P63/mmc RhTe(10-10) on Fm-3m K2Se(110) by ML-r2SCAN+rVV10 => shortest distance across 2.8 Å